Calculated results with some random noise added

* monoclinic Ga2O3, interstitial hydrogen atom paired with a calcium dopant on a gallium site: approximate DFT-HSE06 pairing energy for Ca(Ga) (q = -1) + H(i) (q = +1) ⇌ (Ca(Ga)–H(i)) (q = 0) (energy released on pairing) 0.8 eV
* monoclinic HfO2 [P21/c, no. 14], interstitial nitrogen atom paired with a tin dopant on a hafnium site: approximate DFT-HSE06 (remark: Sn_Hf–N_i(+5) may not be converged) (+5/+3) charge transition level above the VBM 0.05 eV